ML-r²SCAN+rVV10 gives amorphous Sn40Ga36Si24 oxide (remark: a learned potential made the glass) a volumetric mass density of 5.1 g/cm3.